Rough figures, taken from calculations and perturbed at random.

With the approximate DFT-HSE06 functional, the binding energy (positive = bound) for neutral defects for Mg on Zn's site next to S on O's site in wurtzite ZnO (P63mc) works out to -0.10 eV.
We consider C on Si's site next to Pt on Si's site in diamond cubic Si (Fd-3m), for which the approximate DFT-HSE06 binding energy (positive = bound) for neutral defects is about 0.9 eV.
Density functional theory with approximate DFT-HSE06 puts the binding energy (positive = bound) for neutral defects for an As–S defect pair (AsGe–SGe) in diamond-cubic Ge (#227) at 1.14 eV.
The approximate DFT-HSE06 data give the binding energy (positive = bound) for neutral defects for a Ga–Cu defect pair (Ga(Al)–Cu(i)) in alpha-Al2O3 (#167) as about 1.11 eV.
Within the approximate DFT-HSE06 approximation, the binding energy (positive = bound) for neutral defects for F on O's site next to Sc on Hf's site in HfO2 (Pca21) takes the value 5.0 eV.
Within approximate DFT-HSE06, the binding energy (positive = bound) for neutral defects for a Ge–H defect pair (Ge(Si)–H(i)) in beta-N4Si3 (#176) comes to 0.0 eV.
Density functional theory with approximate DFT-HSE06 puts the binding energy (positive = bound) for neutral defects for a F–N defect pair (F(C)–N(i)) in 4H-CSi (#186) (remark: F_C–N_i can rearrange into a lower defect; N_i can rearrange into a lower defect) at 3.7 eV.
The approximate DFT-HSE06 value of the binding energy (positive = bound) for neutral defects for a Cd–H defect pair (Cd(Ga)–H(i)) in wurtzite GaN (#186) is about 3.7 eV.
For the binding energy (positive = bound) for neutral defects for an Al–F defect pair (AlTi–FO) in anatase O2Ti, the approximate DFT-HSE06 value is about 3.1 eV.
The binding energy (positive = bound) for neutral defects obtained with approximate DFT-HSE06 for C on O's site next to Zn on Ga's site in beta-Ga2O3 (C2/m) is about 2.00 eV.
For a system consisting of Al on Ga's site next to a vacancy of Zn in InGaZnO4 (P2/m, an ordered alloy) (remark: the host may rearrange around Al_Ga–v_Zn(0); Al_Ga–v_Zn can rearrange into a lower defect; the host may rearrange around v_Zn(0)), the approximate DFT-HSE06 binding energy (positive = bound) for neutral defects is -0.20 eV.
With exchange and correlation described by approximate DFT-HSE06, the binding energy (positive = bound) for neutral defects for a P–vacancy defect pair (PC–VC) in 4H-CSi is 1.48 eV.
Q: What is the approximate DFT-HSE06 binding energy (positive = bound) for neutral defects for the divacancy (VGe–VGe) in diamond-cubic Ge (#227) (remark: v_Ge–v_Ge(0) may not be converged)? A: about 1.73 eV.
As for La on Zr's site next to a vacancy of O in monoclinic ZrO2 (P21/c), the binding energy (positive = bound) for neutral defects with approximate DFT-HSE06 comes out at 4.4 eV.
Density functional theory with approximate DFT-HSE06 puts the binding energy (positive = bound) for neutral defects for a La–Mg defect pair (LaZr–MgHf) in ordered Hf0.5Zr0.5O2 (#7, ordered alloy structure) (remark: the host may rearrange around La_Zr–Mg_Hf(0); the host may rearrange around Mg_Hf(0)) at about 2.1 eV.
